ML estimates for real and hypothetical materials

| formula | symmetry | system | functional | remark | result |
|---|---|---|---|---|---|
| monoclinic C12H15BrN2O2 | P21/m | - | ML-r2SCAN+rVV10 | - | effective mass of holes 7.3 m_0 |
| Zr2N2S(0001) (P63/mmc)/InGa3N4(010) (Cm) [wurtzite (11-20)] heterojunction | - | - | ML-r2SCAN+rVV10 with HSE06 band edges | - | Ev(Zr2N2S) - Ev(InGa3N4) 0.59 eV |
| Cs2S3(110) (Cmc21)/GaAs(111)B (F-43m) heterojunction, coincidence cell 2 | - | - | ML-r2SCAN+rVV10 with HSE06 band edges | - | Ev(Cs2S3) - Ev(GaAs) -0.75 eV |
| Al4V3Fe4 | R-3m | - | ML-r2SCAN meta-GGA | - | predicted energy band gap 0.00 eV |
| VSi | C2/c | - | ML-r2SCAN meta-GGA | - | formation enthalpy -0.43 eV/atom |
| monolayer MoSSe (S side down) on In(001) | - | - | ML-r2SCAN+rVV10 with HSE06 band edges | this method failed a lab check | n-type Schottky barrier 0.26 eV |
| tetragonal Sc4GaTe | P4/nmm | - | ML-HSE06 hybrid DFT | - | predicted energy band gap 0.00 eV |
| monoclinic Na6Lu8O12(O2)3 | P21/c | at T = 300 K | ML-r2SCAN meta-GGA | - | isotopically pure lattice thermal conductivity 2.97 W/(m·K) |
| cubic Mg16ZrSi7O32 | P-43m | - | ML-r2SCAN0 | - | formation enthalpy -3.09 eV/atom |
| film of AgMg(110) on BeAl2O4(100) | - | - | ML-r2SCAN+rVV10 with HSE06 band edges | - | n-type Schottky barrier 4.19 eV |
| Au | Fm-3m | dilute Mg solute | ML-r2SCAN meta-GGA | - | solution energy relative to the elemental solute -1.63 eV |
| Cu3TaTe4(100) (P-43m)/ZnO(0001)A (P63mc) interface | - | - | ML-r2SCAN+rVV10 | this method failed a lab check | W_sep 1.16 J/m² |
| film of Ag(001) on Si-terminated RuSi(111) | - | - | ML-r2SCAN+rVV10 | this method failed a lab check | W_sep 2.21 J/m² |
| triclinic Tl9GaTi3O12 | P1 | - | ML-HSE06 hybrid DFT | - | static dielectric constant 20.6 |
| monoclinic V2GeTe4 | P21/c | - | ML-r2SCAN+rVV10 | - | predicted energy band gap 0.31 eV |
| cubic ScCo2Sb (110) | Fm-3m | - | ML-r2SCAN meta-GGA | - | work function Φ 3.87 eV |